ML-r2SCAN+U predicts that RbBaPuO4 (I4mm) has a formation energy of -2.88 eV/atom. ML-r2SCAN+rVV10 gives monolayer phosphorene on a Nb(110) electrode a unrelaxed work of separation of 5.18 J/m². ML-DFT (r2SCAN) gives the K7Sr8LiTe8Au8(110) surface (P4/mmm, no. 123) a surface energy of 0.35 J/m2. ML-r2SCAN+rVV10 gives Sr3W2O9 (R-3c, no. 167) a predicted band gap of 3.88 eV.